Machine-learning estimates, not calculations

ML-estimated r2SCAN+rVV10 run on cubic Ag(111)/cubic NdB₆(111) finished: work of separation W_sep = 1.5 J m⁻²
ML-estimated r2SCAN+rVV10 run on hexagonal Co(101̄0)/hexagonal YCu₅(101̄0) finished: work of separation W_sep = 3.6 J m⁻²